These calculated values have been blurred a little, so none is exact

approximate HSE06 gives a complex of Se on the As site and Se on the As site (Se_As–Se_As) in GaAs (remark: the host may rearrange around Se_As–Se_As(0); at or just beyond a band edge in HSE06) a (0/2+) level relative to the valence band maximum of 1 eV.